Machine-learning estimates for possibly hypothetical materials (not simulated directly):

With ML-DFT-r2SCAN, we obtain for YPt7Sn2P2 (I4/mmm, no. 139) an interband ε2 (0.5 eV) of 52. Calculations on AgPt (P2/m, no. 10) with ML-DFT-r2SCAN yield a highest plasma frequency of 7.94 eV. With ML-DFT-HSE06, we obtain for CrO3 (Fd-3m) a predicted least direct gap of 3.31 eV. With ML-r2SCAN+rVV10, we obtain for Ca3Al2Sb4 (C2/m) an interband ε2 (0.5 eV) of 0.64.